Rough figures, taken from calculations and perturbed at random.

According to approximate r2SCAN meta-GGA, the solute segregation energy ΔE_seg referenced to a bulk-like site in Si for As in place of Ge or Si at the interface of Si0.5Ge0.5 on Si(001) (1.69×10¹⁴ per cm²) (remark: the alloy is an ordered stand-in) equals 0.0 eV.
In the case of Si0.5Ge0.5 on Ge(001) with a substitutional B impurity (Ge or Si site) at the interface (1.55×10¹⁴ atoms/cm²) (remark: the alloy is an ordered stand-in), the solute segregation energy ΔE_seg referenced to a bulk-like site in Ge from approximate HSE06 hybrid DFT is 0.0 eV.
Within the approximate r2SCAN meta-GGA approximation, the impurity segregation energy (interface minus bulk InP) for S in place of As or P at the interface of In0.5Ga0.5As on InP(001) (0.72×10¹⁴ per cm²) takes the value about -0.04 eV.
What does approximate HSE06 hybrid DFT give for the impurity segregation energy (interface minus bulk In0.25Ga0.75N) of Al in place of Ga or In at the interface of In0.25Ga0.75N on GaN(0001) (2.85×10¹⁴ per cm²)? about 0.03 eV.
Next is Ge on (001)-oriented Si0.25Ge0.75 with Bi occupying Ge or Si lattice sites at the interface (1.59×10¹⁴ atoms/cm²) (remark: the alloy is an ordered stand-in), where approximate HSE06 hybrid DFT puts the solute segregation energy ΔE_seg referenced to a bulk-like site in Ge at about 0.0 eV.
Applied to substitutional Pb on Ge or Si sites at the Ge/Si(001) interface (1.69×10¹⁴ atoms/cm²), approximate HSE06 hybrid DFT gives the solute segregation energy ΔE_seg referenced to a bulk-like site in Ge as about -0.02 eV.
[approximate r2SCAN meta-GGA] The impurity segregation energy (interface minus bulk Si0.25Ge0.75) for interstitial Br at the Ge/Si0.25Ge0.75(001) interface (0.79×10¹⁴ atoms/cm²) (remark: the alloy is an ordered stand-in) is about 0.04 eV.
With approximate r2SCAN meta-GGA, the impurity segregation energy (interface minus bulk AlN) for the In-for-Al or In-for-Ga substitution at the heterointerface of AlN on (0001)-oriented GaN (0.71×10¹⁴ atoms/cm²) is about 0.00 eV.
For Mg in place of Al or In at the interface of In0.5Al0.5As on InP(001) (1.43×10¹⁴ per cm²), we find the approximate r2SCAN meta-GGA impurity segregation energy (interface minus bulk In0.5Al0.5As) to be 0.00 eV.
Q: What is the approximate r2SCAN meta-GGA impurity segregation energy (interface minus bulk In0.5Ga0.5As) for nitrogen substituted for arsenic at the interface of In0.5Al0.5As grown on In0.5Ga0.5As(001) (0.72×10¹⁴ atoms/cm²)? A: -0.64 eV.
The approximate r2SCAN meta-GGA prediction for the impurity segregation energy (interface minus bulk GaSb) of boron substituted for gallium at the interface of InAs grown on GaSb(001) (0.66×10¹⁴ atoms/cm²) is about -0.01 eV.
At the approximate HSE06 hybrid DFT level, the impurity segregation energy (interface minus bulk In0.25Ga0.75N) for phosphorus substituted for nitrogen at the interface of In0.25Ga0.75N grown on GaN(0001) (2.85×10¹⁴ atoms/cm²) is -0.1 eV.
When interstitial Li at the Si0.75Ge0.25/Si(110) interface (1.19×10¹⁴ atoms/cm²) (remark: the alloy is an ordered stand-in) is treated with approximate r2SCAN meta-GGA, the impurity segregation energy (interface minus bulk Si0.75Ge0.25) is 0.0 eV.
According to approximate r2SCAN meta-GGA, the impurity segregation energy (interface minus bulk GaAs) for F as an interstitial at the interface of AlAs on GaAs(001) (0.78×10¹⁴ per cm²) equals about -0.78 eV.
Approximate r2SCAN meta-GGA | Pb substituting for Ge or Si at the Si0.5Ge0.5/Si(001) heterointerface (0.84×10¹⁴ atoms/cm²) (remark: the alloy is an ordered stand-in) | solute segregation energy ΔE_seg referenced to a bulk-like site in Si | about -0.04 eV
Method: approximate r2SCAN meta-GGA; property: impurity segregation energy (interface minus bulk InP); structure: Sb in place of As or P at the interface of In0.5Al0.5As on InP(001) (1.43×10¹⁴ per cm²); value: -0.08 eV.
The approximate r2SCAN meta-GGA number for the solute segregation energy ΔE_seg referenced to a bulk-like site in Si of substitutional Sn on Ge or Si sites at the Ge/Si(001) interface (1.69×10¹⁴ atoms/cm²) is 0.02 eV.
